Estimated by a model fitted to DFT

| formula | theory | work of separation [J/m²] |
|---|---|---|
| Pd₃P₂S₈(0001) on TlErS₂(0001) | ML-estimated r2SCAN+rVV10 | 0.16 |